Estimates, from a fitted model

For each compound: ML-estimated total thermal conductivity [W m⁻¹ K⁻¹]; ML-estimated volume per atom [Å^3]; ML-estimated θ_D [K]
Mn0.1Fe0.9S = 3.1 16.51 313
Cd2Sn (#225) = 38 25.6 173
InBiC6S2Cl7 = 1.0 23.8 150
Cu3NbS3.58Se0.42 = 2.9 20.4 289
BaLu5B5O16 = 3.4 11.91 423
Cu0.68Ag0.285Au0.015InTe2 = 1.6 30.5 182
Sn0.06Ir0.94O2 = 73 10.75 427
Cu3NbS2.8Se1.2 = 2.9 20.9 280
Ag6MgS4 = 0.31 19.57 184
Ga3Sb2AgSe2 = 2.0 26.3 233
Al0.1Ga0.9N = 32 11.42 638
Cs2PbIn2Cl2O6 = 0.9 21.8 190
Mg3Ga2Si3O12 = 4.0 9.68 696
ZnSnP0.91As1.09 = 3.5 23.8 309
HfCu0.99Ni0.01Ge = 15 15.91 352
NaAlS2 = 3.2 22.0 315